All results below come from a machine-learned surrogate that estimates what the named method would give; none is a calculation or measurement. Some random noise has been added.

What does surrogate r²SCAN give for the interfacial work of separation of TiN(001) on Si2N2O(110) with 8.7 atoms/nm² of F trapped beneath the film (remark: not checked against measurements)? 0.81 J/m^2.
For a system consisting of the In(101)/YF3(010) interface with 13.6 atoms of B per square nanometre (remark: not checked against measurements), the surrogate r²SCAN relaxed adhesion energy (work per area to split the interface, minimized over which surface keeps the impurity) is 0.13 J/m^2.
The surrogate HSE data give the association energy for neutral defects (positive = bound) for a complex of Mo on the B site and a W interstitial in hexagonal boron nitride as 1.84 eV.
With exchange and correlation described by surrogate HSE, the pairing energy for neutral defects (> 0 is attractive) for Te on O's site next to interstitial Li in rutile SnO2 (P42/mnm) is -0.4 eV.
The surrogate HSE number for the binding energy (positive means attraction) for neutral defects of the Br_Si–Fe_Si complex in zinc-blende GeSi (F-43m, alloy with ordered site occupancy) is 1.57 eV.
For the Sc_i defect bound to the dopant-decorated vacancy SnV in silicon (remark: all defects neutral), surrogate HSE gives the interstitial-to-cluster binding energy as about 2.9 eV.
Checked the surrogate r²SCAN segregation energy (energy change on moving the dopant from inside the semiconductor to its most stable interface site) for interstitial Cu at the buried interface of IrGe-covered Si(111) (remark: an idealized interface) and got about -1.5 eV.
The surrogate r²SCAN value of the bulk-to-interface segregation energy for a single Na interstitial sitting between the LaGe film and the Si(100) surface (remark: an idealized interface) is -1.22 eV.
The interstitial detachment energy (cost of moving the added interstitial far from the cluster, all species neutral) obtained with surrogate HSE for the B interstitial bound to a dopant-vacancy complex of composition Al4V in Si is 3.6 eV.
For the binding energy (positive if they attract) (between neutral defects) for a manganese-for-silicon substitution adjacent to vanadium in an interstitial position in zinc-blende SiGe (F-43m, cubic, ordered arrangement of the alloy atoms), the surrogate HSE value is 2.8 eV.
Method: surrogate r²SCAN; property: dopant segregation energy; structure: the a-HfTiO4/Si(100) heterointerface hosting an interstitial B atom (remark: an idealized interface; a learned potential made the glass); value: -1.8 eV.
For the O-Y pair (O_Ge–Y_Si) in zinc blende SiGe (an ordered alloy), the association energy (neutral pair from neutral constituents, > 0 is attractive) at the surrogate HSE level of theory is 3.60 eV.
At the surrogate HSE level, the binding energy (neutral defects, positive if bound) for a nearest-neighbor Bi_N–C_N pair in hexagonal boron nitride is 1.8 eV.
